{"formula": "(001)-oriented K₂YHfAu₄ surface", "sg": "P4/mmm", "xc": "ML-r2SCAN", "E_ads(H) from r2SCAN [eV]": -0.1}
{"formula": "Zn3CoSe4", "sg": "I-42m", "xc": "ML-HSE06", "electronic dielectric constant": 6.3}
{"formula": "La2Zn2Sn", "sg": "Cmmm", "xc": "ML-r2SCAN", "shear modulus [GPa]": 29}
{"formula": "PbMg₂ZrO₆", "sg": "R3", "xc": "ML-r2SCAN", "average electron effective mass [m_0]": 0.6}